Neural-network predictions for known or invented materials

β-Ga₀.₅Al₁.₅O₃/β-Al₁.₂₅In₀.₂₅Ga₀.₅O₃ heterojunction, coherently strained to (010)-oriented β-In₀.₂₅Ga₁.₇₅O₃ | an ML model of a dielectric-dependent hybrid with spin–orbit coupling (remark: this method failed a lab check) | electron barrier from the first layer into the second: -0.66 eV
rhombohedral CsI₆Pa (No. 166) | ML-r2SCAN+rVV10 | predicted band gap: 1.41 eV
a-SiO₂/(In,W)O_x/a-HfO₂ (In:W = 50:50 in the interlayer) | ML-r2SCAN (remark: a learned potential made the glass; this method failed a lab check; the HfO2 is largely crystalline) | threshold shift: -0.205 V
W(110) in contact with BaO-terminated BaZrO₃(001) (cubic perovskite structure) | ML-r2SCAN+rVV10 (remark: this method failed a lab check) | work of separation: 1.01 J/m²
BaSnO₃/KTaO₃ heterojunction, coherently strained to (001)-oriented BaTiO₃ | an ML model of a dielectric-dependent hybrid with spin–orbit coupling (remark: this method failed a lab check) | electron barrier from the first layer into the second: 0.51 eV
Nb3CrZn8 (I4/mmm) | ML-r2SCAN | plasma frequency: 2.95 eV
ZrNbC2 (Imm2) | ML-r2SCAN | plasma frequency: 5.49 eV
amorphous Al₁₈.₆Si₁₂.₁Ge₇.₂O₅₃.₄N₈.₇ | ML-r2SCAN+rVV10 (remark: a learned potential made the glass) | formation energy: -2.53 eV/atom
AgCuFeCrO4 (Pmm2) | ML-r2SCAN and HSE06 | static permittivity: 11.2
triclinic K₃O₁₀Rb₃Re₂ (No. 2), (010) slab | ML-r2SCAN | ionization energy: 4.16 eV
amorphous germanium-silicon-tellurium (15 at.% Ge, 17 at.% Si and 68 at.% Te) | ML-r2SCAN+rVV10 (remark: a learned potential made the glass) | formation energy: 0.05 eV/atom
triclinic As₃O₉Ru (No. 2), T = 300 K | ML-r2SCAN | isotopically pure lattice thermal conductivity: 7.8 W/(m K)
monoclinic CdHg₂Mg₇S₁₀ (No. 12) | ML-r2SCAN+rVV10 | energy of formation: -1.29 eV/atom
rhombohedral Li₂O₄Te (No. 167), point defect V_{Te} | ML-r2SCAN with HSE06 band edges (remark: further charges may be stable) | transition level above valence band (+1/0): 1.98 eV
Mg3CdS4 (P-43m), Mg on Cd's site, in the growth that favours it most | ML-r2SCAN+rVV10 with HSE06 band edges (remark: further charges may be stable) | formation energy with Fermi level in mid gap: -0.01 eV
Sr2AlVO5 (Ima2), neutral O vacancy, O-rich | ML-r2SCAN | defect formation energy: 5.85 eV
GaN/AlP₀.₀₆₂₅As₀.₉₃₇₅ heterojunction, coherently strained to (001)-oriented AlAs₀.₉₃₇₅Sb₀.₀₆₂₅ | ML-HSE06 with spin–orbit coupling (remark: this method failed a lab check) | hole barrier from the first layer into the second: -0.39 eV
triclinic In₄Sn₃O₁₂(001)/cubic Si(100) heterojunction, coincidence cell 4 | ML-r2SCAN+rVV10 with HSE06 band edges | valence offset (film less substrate): -2.79 eV
F-43m ZnTe(110) on P-3m1 AgScSe2(0001) | ML-r2SCAN+rVV10 with HSE06 band edges | valence offset (film less substrate): -0.59 eV
tetragonal CuK₅O₂S (No. 123) | ML-r2SCAN and r2SCAN+rVV10 | static permittivity: 7.6
cubic CoHf₂₅N₃₂Nb₆ (No. 221) | ML-r2SCAN | bulk modulus: 281 GPa
hexagonal BaIrSr₂ (No. 193) | ML-r2SCAN+rVV10 | bulk modulus: 16.8 GPa
tetragonal InOScSe₂ (No. 129) | ML-r2SCAN (remark: without LO-TO splitting) | top optical phonon: 553 cm-1
trigonal Al₃Ir₂ (No. 164), aluminum–iridium anti-site defect pair, charge: 0 | ML-r2SCAN | energy to exchange two nearby atoms: 2.39 eV